Q: What does ML-r²SCAN+rVV10 give for ZnNi3S4 (Pca21)?
A: The plasma frequency is 1.66 eV.

Task: estimate the ML-r2SCAN result for Sr2LiIO6 (P1) (remark: without LO-TO splitting).
Answer: top optical phonon 743 cm-1

Task: estimate the ML-r2SCAN result for Zr4TiNbZn15Co9 (Pmmm).
Answer: plasma frequency 2.09 eV

Task: estimate the ML-r2SCAN result for the (11-2) BeScO5Ta surface (C2/c) (from the bulk band edges).
Answer: ionization energy 7.58 eV

Q: What does ML-r²SCAN+rVV10 give for Mg2AgF7 (P-1)?
A: The energy of formation is -2.76 eV/atom.

Q: What does ML-RPBE give for the (131) surface of europium tantalum sulfide (EuTa2S6) (P2_1/c)?
A: The adsorption energy of H by RPBE is -0.02 eV.

Task: estimate the ML-HSE06 + spin-orbit coupling result for the junction between AlGaAs (Al content 50%) and AlAsP (P content 37.5%), coherently strained to (001)-oriented GaAs (remark: this method failed a lab check).
Answer: electron barrier from the first layer into the second -0.45 eV

Q: What does ML-r²SCAN+rVV10 with HSE06 band edges give for ML PbI2 on a ZrSiSe electrode (remark: this method failed a lab check)?
A: The electron barrier is 0.70 eV.